Machine-learning estimates, not calculations

compound & method & remark & work of separation [J/m2] \\
\hline
CrSb(101̄0) (P6₃/mmc)/SnO(001) (P4/nmm) & ML-r²SCAN+rVV10 & this method failed a lab check: work of separation & 0.4 \\
P212121 ZnO2H2(001) on R-3m B6O(10-11) & ML-r²SCAN+rVV10 & - & 2.8 \\